formula	space group	method	K0 [GPa]
Mo2MnS7	P1	ML-r²SCAN+rVV10	39